Predictions of a model fitted to DFT for possibly hypothetical materials (not calculations).

With ML-r2SCAN meta-GGA, we obtain for Al1 Ba1 Pd1 Sn2 in Pmmm a predicted bandgap energy of 0.0 eV.
Calculations on Au3 Ga6 Sr2 in P6̄2m with ML-r2SCAN meta-GGA yield a predicted bandgap energy of 0.0 eV.
With ML-r2SCAN meta-GGA, we obtain for Al1 H6 Na2 Pt1 in Fm3̄m a predicted bandgap energy of 0.0 eV.
With ML-r2SCAN meta-GGA, we obtain for Cs1 Ir1 O4 in I4₁/a a predicted bandgap energy of 1.1 eV.
With ML-r2SCAN meta-GGA, we obtain for In5 P3 Te3 in Cm a predicted bandgap energy of 0.4 eV.
With ML-r2SCAN meta-GGA, we obtain for Ga2 Ir2 Sr1 in P4/nmm a predicted bandgap energy of 0.0 eV.
With ML-r²SCAN0, we obtain for Ca23 Co1 Hf4 O32 in Cmmm a predicted bandgap energy of 6.0 eV.
With ML-r2SCAN meta-GGA, we obtain for HgFeO2 in C2/m a predicted bandgap energy of 0.1 eV.